Learned estimates of DFT results for known or invented materials

ML-HSE06 gives glassy As0.23Sb0.21Se0.38S0.18 (remark: a learned potential made the glass) an estimated band gap excluding tail states of 2.06 eV.